The numbers that follow are not calculations or measurements: all are machine-learned estimates of what the specified method would give. Some random noise has been added.

With the estimated r2SCAN functional, the dopant segregation energy (best interface site relative to the semiconductor interior, negative if the interface is preferred) for the Zn_i defect at the boundary between Ge(110) and a film of Co (remark: an idealized interface) works out to -2.8 eV.
Entry for Ga occupying one Si site at the boundary between Si(001) and a film of amorphous Sc0.9Al0.1O1.5 (remark: an idealized interface; a learned potential made the glass): estimated r2SCAN dopant segregation energy (best interface site relative to the semiconductor interior, negative if the interface is preferred) = 0.0 eV.
The estimated r2SCAN result for the interface segregation energy (referenced to the dopant inside the semiconductor, negative if the best interface site attracts it) of an interface between Sn (white tin) and SiGe(110) containing one Na atom in an interstitial position (remark: an idealized interface) is -1.3 eV.
For a system consisting of N at an interstitial site at the boundary between Ge(001) and a film of Pt3Si (remark: an idealized interface), the estimated r2SCAN dopant segregation energy (positive if the dopant prefers the semiconductor interior to every interface site) is -1.87 eV.
Our estimated r2SCAN estimate of the dopant segregation energy (positive if the dopant prefers the semiconductor interior to every interface site) for one vanadium atom in an interstitial position at the plane of contact between CoSi2 (fluorite type) and Ge(111) (remark: an idealized interface) is about -3.4 eV.
The estimated r2SCAN data give the bulk-to-interface transfer energy (dopant energy at the best interface site minus that in the semiconductor) for an extra Au atom between lattice sites in the interfacial region of Ti3Ir/Si(110) (remark: an idealized interface) as -1.6 eV.
Result for the Er5Si3/Si(001) heterointerface hosting one O atom in an interstitial position (remark: an idealized interface), estimated r2SCAN level, best-site segregation energy: -2.1 eV.
For S on the Si sublattice at an interface site in the Zr6FeAl2/Si(001) stack (remark: an idealized interface), estimated r2SCAN gives the segregation energy (final minus initial energy as the dopant leaves the semiconductor interior for the best interface site) as about -4.1 eV.
The bulk-to-interface transfer energy (dopant energy at the best interface site minus that in the semiconductor) that estimated r2SCAN assigns to the NiSi2/Ge(001) heterointerface hosting Cr at an interstitial site (remark: an idealized interface) is about -3.57 eV.
Turning to the W (bcc)/Ge(110) heterointerface hosting one Al atom in an interstitial position (remark: an idealized interface), the estimated r2SCAN interface segregation energy amounts to about -3.1 eV.
What does estimated r2SCAN give for the interfacial segregation energy of Al substituting for Si at the boundary between Si(001) and a film of PdSn3 (remark: an idealized interface)? -1.2 eV.
